Output of a DFT surrogate

ML-r2SCAN run on Ce (Fd-3m), isolated Sr solute atom finished: heat of solution with respect to the pure elemental solute = 1.2 eV
ML-r2SCAN run on HgZnSiS4 (I-4) finished: m_e* = 0.3 m_0
ML-HSE06 + SOC run on AlxGa1−xP (x = 0.375)/Al0.375Ga0.625As0.8125P0.1875 heterojunction, pseudomorphic on GaAs(001) (remark: this method failed a lab check) finished: VBO (Al0.375Ga0.625P relative to Al0.375Ga0.625As0.8125P0.1875) = -0.2 eV
ML-r2SCAN run on Fe (Fm-3m), isolated Ta solute atom finished: heat of solution with respect to the pure elemental solute = -0.1 eV
ML-r2SCAN run on amorphous SiO2–HfO2 dielectric stack incorporating a layer of La–Cs–O with cation fractions of 75% La and 25% Cs (remark: a learned potential made the glass; this method failed a lab check; the HfO2 is largely crystalline) finished: threshold-voltage change (ΔV_TH) = -0.96 V
ML-r2SCAN with HSE06 band edges run on SrGa(PO3)F2 (P63/m), point defect Ba(Sr), growth conditions giving the lowest defect formation energy (remark: further charges may be stable) finished: defect formation enthalpy with the Fermi energy at midgap = 0.4 eV
ML-r2SCAN run on a-ZrO2 with a crystalline RhTiN2 metal gate, with 2 O/nm² at the interface (remark: a learned potential made the glass) finished: rigid work of separation = 3.5 J m-2
ML-r2SCAN+rVV10 with HSE06 band edges run on monolayer GeSe on Ag(100) (remark: this method failed a lab check) finished: n-type barrier height = 0.7 eV
ML-r2SCAN+rVV10 run on a-Ga2O3-ZnO-SnO2 (29.9 mol% Ga2O3 and 24.7 mol% SnO2, balance ZnO) (remark: a learned potential made the glass) finished: E_form = -1.8 eV atom⁻¹
an ML model of a dielectric-dependent hybrid + SOC run on KTa0.5Nb0.5O3/K0.5Ag0.5Ta0.5Nb0.5O3 on BiScO3(001) (remark: this method failed a lab check) finished: CBO (K0.5Ag0.5Ta0.5Nb0.5O3 relative to KTa0.5Nb0.5O3) = 0.0 eV
ML-r2SCAN run on a-Al2O3 with a crystalline Ni3Al metal gate (remark: a learned potential made the glass; this method failed a lab check) finished: effective work function = 4.6 eV
ML-HSE06 run on CaLa2S4 (Pnma) finished: high-frequency dielectric constant ε_∞ = 5.5